Calculated results with some random noise added

Ge, vacancy complexed with substitutional As by approximate HSE06 → pair binding energy ($\mathrm{As_{Ge}}^{+}$ + $\mathrm{V_{Ge}}^{3-}$ ⇌ ($\mathrm{As_{Ge}}$-$\mathrm{V_{Ge}}$)$^{2-}$, positive means attraction) 1.25 eV
Si, interstitial N complexed with substitutional Bi by approximate HSE06 → pair binding energy ($\mathrm{Bi_{Si}}^{+}$ + $\mathrm{N_{i}}^{0}$ ⇌ ($\mathrm{Bi_{Si}}$-$\mathrm{N_{i}}$)$^{+}$, positive means attraction) 0.4 eV
HfZrO$_4$ [No. 7], Mg on the Hf site complexed with Al on the Hf site, alloy in an ordered configuration by approximate HSE06 → pair binding energy (Fermi level in the middle of the gap, positive means attraction) 0.27 eV
wurtzite GaN [P63mc], vacancy of N next to interstitial H by approximate HSE06 → pair binding energy ($\mathrm{V_{N}}^{+}$ + $\mathrm{H_{i}}^{-}$ ⇌ ($\mathrm{V_{N}}$-$\mathrm{H_{i}}$)$^{0}$, positive means attraction) 1.91 eV
C-type Sc$_2$O$_3$, O-site vacancy complexed with Mg on the Sc site by approximate HSE06 → pair binding energy ($\mathrm{Mg_{Sc}}^{-}$ + $\mathrm{V_{O}}^{+}$ ⇌ ($\mathrm{Mg_{Sc}}$-$\mathrm{V_{O}}$)$^{0}$, positive means attraction) 0.18 eV
hexagonal La$_2$O$_3$, N on the O site complexed with Al on the La site by approximate HSE06 → charge-state transition level (4+/2+) under the CBM 3.31 eV
θ-Al$_2$O$_3$, O-site vacancy by approximate HSE06 → charge-state transition level (2+/0) referenced to the VBM 3.2 eV
monoclinic HfO$_2$ [No. 14], Y on the Hf site complexed with S on the O site by approximate HSE06 (remark: the host may rearrange around S_O–Y_Hf(+5); S_O–Y_Hf(+5) may not be converged; a level of S_O–Y_Hf may be missing) → charge-state transition level (5+/3+) under the CBM 3.56 eV
GaAs, Si on the Ga site complexed with O on the As site by approximate HSE06 → pair binding energy ($\mathrm{O_{As}}^{+}$ + $\mathrm{Si_{Ga}}^{+}$ ⇌ ($\mathrm{O_{As}}$-$\mathrm{Si_{Ga}}$)$^{2+}$, positive means attraction) 0.44 eV
zinc-blende SiGe [No. 216], Si-site vacancy complexed with B on the Si site, alloy in an ordered configuration by approximate HSE06 (remark: B_Si–v_Si can rearrange into a lower defect; B_Si(-1) can rearrange into a lower defect) → pair binding energy (Fermi level in the middle of the gap, positive means attraction) 0.01 eV
BN [F-43m], K migration by the interstitial mechanism, zinc-blende, charge +1 by approximate HSE06 → E$_{mig}$ for 3D diffusion 1.8 eV
ZrSiO$_4$ [No. 141], interstitial H complexed with La on the Zr site by approximate HSE06 → pair binding energy ($\mathrm{La_{Zr}}^{-}$ + $\mathrm{H_{i}}^{-}$ ⇌ ($\mathrm{La_{Zr}}$-$\mathrm{H_{i}}$)$^{2-}$, positive means attraction) -0.38 eV
SiC [No. 216], interstitial Cr ($\mathrm{Cr_{i}}$) diffusion, 3C, singly positive, unpaired electrons: 5 by approximate r2SCAN → E$_{mig}$ for 3D diffusion 2.85 eV
Si$_3$N$_4$ [No. 176], interstitial Zn ($\mathrm{Zn_{i}}$) diffusion, β-phase, doubly positive by approximate r2SCAN (remark: The lowest form's or the saddle's largest moves, in the smaller cell and then in HSE06, add up to over 0.8 Å, so HSE06's value is less sure) → migration energy (E$_m$) parallel to [0 0 1] 0.06 eV
alpha-CaF$_2$, interstitial F complexed with Na on the Ca site by approximate HSE06 → pair binding energy (Fermi level in the middle of the gap, positive means attraction) -0.56 eV
monoclinic ZrO2 [P21/c], Cl on O's site next to Sr on Zr's site by approximate HSE06 → charge-state transition level (4+/3+) referenced to the VBM 0.5 eV
β-Ga2O3 [C2/m], Fe on Ga's site next to In on Ga's site by approximate HSE06 → pair binding energy ($\mathrm{Fe_{Ga}}^{0}$ + $\mathrm{In_{Ga}}^{0}$ ⇌ ($\mathrm{Fe_{Ga}}$-$\mathrm{In_{Ga}}$)$^{0}$, positive means attraction) 0.24 eV
c-In$_2$O$_3$, Zr on the In site complexed with Mg on the In site by approximate HSE06 (remark: the host may rearrange around Mg_In(+1)) → pair binding energy (Fermi level at the host's own trapped hole's level, positive means attraction) 0.1 eV
cassiterite (SnO$_2$), O-site vacancy complexed with Zn on the Sn site by approximate HSE06 → pair binding energy (neutral pair from neutral constituents, positive means attraction) 5.59 eV
2H-WS2 [P63/mmc], S vacancy by approximate HSE06 → charge-state transition level (0/-) referenced to the VBM 1.25 eV
rhombohedral LaAlO$_3$, Sr on the La site complexed with Si on the Al site by approximate HSE06 → pair binding energy (neutral pair from neutral constituents, positive means attraction) 4.44 eV
α-quartz GeO2 [P3121], Si on Ge's site next to a vacancy of Ge by approximate HSE06 (remark: the host may rearrange around Si_Ge–v_Ge(-2); Si_Ge–v_Ge(-4) may not be converged; Si_Ge–v_Ge can rearrange into a lower defect) → charge-state transition level (2-/4-) referenced to the VBM 4.58 eV
CuAu-type InGaAs$_2$, interstitial H complexed with S on the As site, alloy in an ordered configuration by approximate HSE06 → pair binding energy (neutral pair from neutral constituents, positive means attraction) 0.1 eV
Y$_3$Al$_5$O$_{12}$ [No. 230], interstitial Cl ($\mathrm{Cl_{i}}$) diffusion, garnet, singly negative by approximate r2SCAN (remark: In r2SCAN a form with the displaced host atom further from the guest, or the host further rearranged, lies up to 0.7 eV below the lowest compact form) → migration energy (E$_m$) parallel to [1 $\bar{1}$ 1] 0.92 eV
WSe$_2$ [No. 194], interstitial Ni ($\mathrm{Ni_{i}}$) diffusion, bulk 2H, net charge 0 by approximate r2SCAN → barrier to migration along the (0 0 1) plane 0.94 eV
AlN, Al-site vacancy complexed with Si on the Al site by approximate HSE06 → charge-state transition level (2+/+) referenced to the VBM 0.09 eV
wurtzite BeO [P63mc], Li on Be's site by approximate HSE06 → charge-state transition level (0/-) referenced to the VBM 1.2 eV
cubic diamond (C), substitutional S complexed with substitutional As by approximate HSE06 → pair binding energy ($\mathrm{As_{C}}^{+}$ + $\mathrm{S_{C}}^{+}$ ⇌ ($\mathrm{As_{C}}$-$\mathrm{S_{C}}$)$^{2+}$, positive means attraction) -2.17 eV
TiC [No. 225], interstitial F ($\mathrm{F_{i}}$) diffusion, rock-salt by approximate r2SCAN → E$_{mig}$ for 3D diffusion 4.68 eV
zircon-type HfSiO$_4$, Ti on the Hf site complexed with a Si-on-Hf antisite defect by approximate HSE06 → charge-state transition level (0/-) under the CBM 3.86 eV
Si$_2$N$_2$O [No. 36], interstitial As ($\mathrm{As_{i}}$) diffusion, orthorhombic, singly positive by approximate HSE06 (remark: At the highest saddle the closed shell isn't the lowest electronic state; If the spin changes on the way, to 2 unpaired electrons, the barrier in r2SCAN could be as low as 0.53 eV; If the spin changes on the way, to 2 unpaired electrons, the barrier in HSE06 could be as low as 0.58 eV) → migration energy (E$_m$) parallel to [0 0 1] 0.54 eV
molybdenite (MoS$_2$) [No. 194], Mo-site vacancy complexed with Ta on the Mo site by approximate HSE06 → pair binding energy ($\mathrm{Ta_{Mo}}^{-}$ + $\mathrm{V_{Mo}}^{0}$ ⇌ ($\mathrm{Ta_{Mo}}$-$\mathrm{V_{Mo}}$)$^{-}$, positive means attraction) -0.18 eV